Surrogate-model predictions (not calculations):

Task: estimate the ML-r²SCAN+rVV10 result for monoclinic ZrY5Sb3P3 (C2, monoclinic).
Answer: resistivity times mean free path along worst axis 52 ×10⁻¹⁶ Ω m²